ML-r²SCAN shifted to the HSE06 gap predicts that Li2In2SiS6 (P21/c) has a direct absorption edge (α = 1 μm⁻¹) of 3.62 eV.

ML-r²SCAN shifted to the HSE06 gap predicts that SnB₄S₇ (Pmn2₁, #31) has a direct absorption edge (α = 1 μm⁻¹) of 3.36 eV.

ML-r²SCAN+rVV10 shifted to the HSE06 gap gives BaPb2Sb2 (Pnma) a direct absorption edge (α = 1 μm⁻¹) of 0.64 eV.

ML-r²SCAN+U shifted to the HSE06 gap predicts that RaSr₃Mo₄O₁₂ (P4/nmm, #129) has a direct absorption edge (α = 1 μm⁻¹) of 1.51 eV.

ML-r²SCAN shifted to the HSE06 gap predicts that Ba₃Mo₂O₆N₂ (R3̄m, #166) has a direct absorption edge (α = 1 μm⁻¹) of 4.53 eV.

ML-r²SCAN shifted to the HSE06 gap gives Ca₃HfTi₂O₉ (P3̄m1, #164) a direct absorption edge (α = 1 μm⁻¹) of 4.32 eV.

ML-r²SCAN shifted to the HSE06 gap predicts that CdHf(FeO₃)₂ (R3̄, #148) has a direct absorption edge (α = 1 μm⁻¹) of 3.85 eV.

ML-r²SCAN shifted to the HSE06 gap gives KTbMo₂O₈ (Pbcn, #60) a direct absorption edge (α = 1 μm⁻¹) of 5.24 eV.

ML-r²SCAN shifted to the HSE06 gap predicts that SrTi6Bi4O19 (P-1) has a direct absorption edge (α = 1 μm⁻¹) of 4.14 eV.

ML-r²SCAN shifted to the HSE06 gap+SOC predicts that Na₂V₂(CO₃)₃ (Amm2, #38) has a direct absorption edge (α = 1 μm⁻¹) of 2.48 eV.

ML-r²SCAN shifted to the HSE06 gap predicts that FeAuBr₆O₁₈ (C2, #5) has a direct absorption edge (α = 1 μm⁻¹) of 3.42 eV.

ML-r²SCAN shifted to the HSE06 gap gives YF₃ (P6/mmm, #191) a direct absorption edge (α = 1 μm⁻¹) of 9.76 eV.

ML-r²SCAN+rVV10 shifted to the HSE06 gap predicts that C₁₈H₁₄OSe₂ (Pmm2, #25) has a direct absorption edge (α = 1 μm⁻¹) of 3.38 eV.

ML-r²SCAN+rVV10 shifted to the HSE06 gap predicts that LaBrClF (R3m, #160) has a direct absorption edge (α = 1 μm⁻¹) of 5.60 eV.

ML-r²SCAN+rVV10 shifted to the HSE06 gap predicts that C₁₂H₁₉SrO₂ (Cc, #9) has a direct absorption edge (α = 1 μm⁻¹) of 4.73 eV.

ML-r²SCAN+rVV10 shifted to the HSE06 gap gives CsYSnS₄ (P2₁2₁2₁, #19) a direct absorption edge (α = 1 μm⁻¹) of 3.48 eV.